Estimates for ideal, clean interfaces

| compound | theory | remark | result |
|---|---|---|---|
| Pm-3m HoHg(110) with a P63/mmc V2GaC(0001) overlayer | surrogate r2SCAN+rVV10 | - | work of separation per unit area 3.18 J/m² |
| Pnma NaMgF3(101) with a P63/mmc Tm(10-10) overlayer | surrogate r2SCAN+rVV10 | this method failed a lab check: work of separation | work of separation per unit area 0.96 J/m² |
| I41md NbP(103) on Fmmm Cs2P3(100) | surrogate r2SCAN+rVV10 | this method failed a lab check: work of separation | work of separation per unit area 0.69 J/m² |
| F-43m BN(100) with a P4/mmm MnIr(112) overlayer | surrogate r2SCAN+rVV10 | this method failed a lab check: work of separation | work of separation per unit area 3.25 J/m² |
| Fm-3m Co2FeAl(111) with a P6/mmm TiB2(0001) overlayer | surrogate r2SCAN+rVV10 | - | work of separation per unit area 5.08 J/m² |
| Ce(111) on LaScO3(100) (orthorhombic perovskite structure) | surrogate r2SCAN+rVV10 | this method failed a lab check: a work of adhesion's change between two substrates | interface separation energy 1.72 J/m² |
| Pnnm CrB4(101) on P6/mmm ScB2(11-20) | surrogate r2SCAN+rVV10 | - | work of separation per unit area 4.2 J/m² |
| R3m MoS2(0001) with a R-3 YI3(0001) overlayer | surrogate r2SCAN+rVV10 | - | work of separation per unit area 0.24 J/m² |